compound, space group, system, functional, remark, result
TlSbO2, P2, -, "ML-r2SCAN, without spin-orbit coupling, averaged at 300 K, over all directions", -, mean hole mass 1.28 mₑ
lead(II) oxide, Pbcm, "Sn_i defect, growth conditions giving the lowest defect formation energy", ML-r2SCAN+rVV10 with HSE06 band edges, further charges may be stable, formation energy with Fermi level in mid gap 2.71 eV
AuV13Mo14O77, R3, -, ML-r2SCAN+rVV10, -, electron effective mass 4.8 m_e
Na5SiP3, P2_1/c, at T = 300 K, ML-r²SCAN, -, isotopically pure lattice thermal conductivity 1.01 W/(m K)
C16H8F4N2, C2/c, -, ML-HSE, -, estimated band gap 3.61 eV
"In0.5Ga0.5As0.5Sb0.5/ZnCdTe (50% Zn) heterostructure, pseudomorphic on GaSb(001)", -, -, ML-HSE06 + SOC, this method failed a lab check, hole barrier from the first layer into the second 0.35 eV
MnHAsO4·H2O, P21, -, ML-r2SCAN+U, -, bulk modulus 47.4 GPa
Sc2InN3, P-3m1, "V_N^{0} defect, N-rich growth conditions", ML-r²SCAN, -, formation energy 2.45 eV
CdSnAsP, Cc, -, ML-GW (G₀W₀@r2SCAN), -, estimated band gap 0.67 eV
paracostibite (cobalt antimony sulfide), -, Co_S defect, ML-r2SCAN+rVV10 with HSE06 band edges, further charges may be stable, transition level above valence band (0/-1) 0.77 eV
GaP0.5Sb0.5/AlAs on GaAs(001), -, -, ML-HSE06 + SOC, this method failed a lab check, hole barrier from the first layer into the second 1.02 eV
Sr2Be2Ag2B2Se7S, P-1, (21-1) surface, ML-r2SCAN+rVV10, -, surface energy 0.47 J/m2
VPt8, I4/mmm, (411) surface, ML-r²SCAN, -, work function 5.31 eV
HHgVO4, C2/c, (010) surface, ML-r²SCAN, -, ionization potential 7.53 eV
TiPdZnMg, F-43m, -, ML-r²SCAN, -, bulk modulus 118 GPa
"Hg0.125Zn0.4375Cd0.4375S0.4375Te0.5625/InGaAs (68.75% In) heterostructure, pseudomorphic on In0.6875Ga0.3125As(001)", -, -, ML-HSE06 + SOC, this method failed a lab check, hole barrier from the first layer into the second -0.24 eV
NaLiPd2F6, R3, -, ML-r²SCAN, -, electron effective mass 7.5 m_e
dicalcium silicate, P2_1/c, F_O defect, ML-HSE, further charges may be stable, transition level above valence band (+1/0) 5.62 eV
cubic CdSe(110)/Cs2HgO2(001) interface, -, -, ML-r2SCAN+rVV10 with HSE06 band edges, -, valence offset (film less substrate) -1.29 eV
bilayer MnBi2Se4, -, -, ML-r2SCAN+rVV10, this method failed a lab check, work of separation 0.296 J/m²
Sn2O, P4_2/mcm, (001) surface, ML-r2SCAN+rVV10, -, work function 4.28 eV
LiMnH3, Pmmn, -, ML-r²SCAN, -, formation energy -0.19 eV/atom
P-3m1 BaMg2Bi2(0001) on P42/mnm GeO2(100), -, -, ML-r2SCAN+rVV10, this method failed a lab check, work of separation 0.87 J/m²
glassy Al0.77Y0.12Hf0.11O1.354N0.134, -, -, ML-r2SCAN+rVV10, a learned potential made the glass, Young's modulus 151 GPa
a-SiO2–Ba3Nb interface, -, -, ML-r²SCAN, a learned potential made the glass, unrelaxed work of separation 2.86 J/m²
TiAl3 on InP(110), -, -, ML-r2SCAN with HSE06 band edges, this method failed a lab check, electron barrier 0.20 eV
ZnCu7SO7, P21/c, "(001) surface, from the bulk band edges", ML-r2SCAN+U, -, ionization potential 5.17 eV
niobium, -, isolated Pd solute atom, ML-r²SCAN, -, heat of solution from its element -0.89 eV
(Fe4K4N2)(Fe2I2Br4), P-1, -, ML-r2SCAN+rVV10, -, electron effective mass 4.5 m_e
β-Ga2O3(001)/TiZn2 interface, -, -, ML-r²SCAN, -, interface energy -0.80 J/m²
"β-(Al0.375Ga0.625)2O3/β-Al1.25In0.5Ga0.25O3 heterostructure, pseudomorphic on β-Al1.25In0.25Ga0.5O3(001)", -, -, an ML model of a dielectric-dependent hybrid + SOC, this method failed a lab check, electron barrier from the first layer into the second -0.24 eV
Sn3As4, I-4, -, ML-r2SCAN+rVV10, without LO-TO splitting, highest zone-center phonon 231 cm-1